Calculated results with some random noise added

approximate r2SCAN gives Ta_int(+5) in HfZrO4 (ordered ferroelectric) (remark: The r2SCAN search in the smaller supercell gave a path whose top lies 0.3 eV above this path's highest saddle in that same cell; r2SCAN's barrier changed by -0.65 eV from the smaller supercell to the larger, so it may not be converged in the cell's size) a migration energy (along [1 0 -1]) of 2.18 eV.
approximate HSE06 predicts that a vacant O site immediately neighbouring a single N atom replacing O in hexagonal La2O3 (remark: the host may rearrange around N_O–v_O(+8); N_O–v_O(+8) may not be converged; the host may rearrange around N_O(+7); N_O(+7) may not be converged; a level of N_O–v_O may be missing) has a binding energy evaluated at the host's own trapped hole's level of -1.4 eV.
approximate HSE06 gives the Sb_Si-C_i complex in diamond cubic Si in Fd-3m a binding energy with the Fermi level at the valence band's top of -0.07 eV.
approximate HSE06 predicts that tantalum migration by the interstitial mechanism in BAs in F-43m (zinc-blende, charge +1) has a migration energy (in all three dimensions) of 3.1 eV.
approximate HSE06 gives the V_Si defect next to the Al-on-Si substitution in 3C-SiC in F-43m (remark: Al_Si–v_Si(+1) can rearrange into a lower defect; Al_Si–v_Si(0) can rearrange into a lower defect; Al_Si–v_Si can rearrange into a lower defect) a transition level above valence band (+1/0) of 0.21 eV.
approximate r2SCAN predicts that Si substituting Ru and migrating via a Ru vacancy in hcp Ru has a kinetic barrier to long-range diffusion (in all three dimensions) of 1.54 eV.
approximate HSE06 gives an O vacancy next to a missing Si atom in HfSiO4 in I41/amd (remark: the host may rearrange around v_O–v_Si(-4); v_O–v_Si(-4) may not be converged; v_O–v_Si can rearrange into a lower defect; v_Si(-4) may not be converged; v_Si can rearrange into a lower defect) a binding energy of the pair in charge state -4 of -0.45 eV.
approximate HSE06 gives a H atom at an interstitial site beside Si substituting for Al in θ-Al2O3 in C2/m a fixed-charge binding energy (q = 0) of 0.48 eV.
approximate HSE06 predicts that Si on the Al sublattice as a nearest neighbour of a vacancy on the Al sublattice in rhombohedral LaAlO3 (remark: the host may rearrange around Si_Al–v_Al(0)) has a binding energy with pair and constituents neutral of 4.13 eV.
approximate HSE06 predicts that a nearest-neighbor pair of a Na atom occupying a Zn site and N substituting for O in wurtzite ZnO (remark: N_O–Na_Zn(+4) may not be converged; the host may rearrange around N_O(+3); a level of Na_Zn may be missing) has a binding energy evaluated at the valence band's top of 3.38 eV.
approximate HSE06 predicts that Cd replacing a Ga atom paired with interstitial H in zinc-blende GaP has a 0/-2 ionization level above the VBM of 1.44 eV.
approximate r2SCAN predicts that K interstitial in the +1 charge state in bulk hexagonal BN has a kinetic barrier to long-range diffusion (within the (0 0 1) plane) of 0.22 eV.
approximate r2SCAN predicts that the +2 state of Zn interstitial in ZrSiO4 in I41/amd (zircon-type) has a rate-limiting migration barrier (along [0 0 1]) of 0.14 eV.
approximate r2SCAN gives interstitial Br with charge -1 in GaSb (zinc-blende) (remark: In r2SCAN, at the highest saddle, a mostly filled level lies 0.26 eV above the host's conduction edge, so with that method's gap the defect may not hold this charge there) a migration barrier (in all three dimensions) of 0.86 eV.
approximate HSE06 predicts that the -6 state of Sr_Ti with a neighbouring V_Ti in TiO2 (anatase) (remark: The guest and the vacancy have formal charges of one sign, so they may repel, and be kept together only by the definition) has a migration barrier (along [1 0 0]) of 2.47 eV.
approximate r2SCAN gives Ga interstitial [+3] in CaF2 in Fm-3m (fluorite-type) (remark: r2SCAN's barrier changed by -0.60 eV from the smaller supercell to the larger, so it may not be converged in the cell's size) a hopping barrier for long-range diffusion (in all three dimensions) of 1.78 eV.